A fitted model's guesses for real and hypothetical materials (not simulated directly).

Formula & Theory & Remark & Schottky barrier Φ$_{n}$ [eV] \\
\hline
Co$_{2}$B/AlGaN$_{2}$(000$\bar{1}$) interface & ML-r2SCAN with HSE06 band edges & this method failed a lab check & 1.62 \\
Ta$_{2}$Co/α-Ga$_{2}$O$_{3}$(0001) interface & ML-r2SCAN with HSE06 band edges & this method failed a lab check & 0.08 \\
FeB4 on BeTe(110) & ML-r2SCAN with HSE06 band edges & this method failed a lab check & 1.53 \\
PdSn/4H-SiC(000$\bar{1}$) interface & ML-r2SCAN with HSE06 band edges & this method failed a lab check & 1.40 \\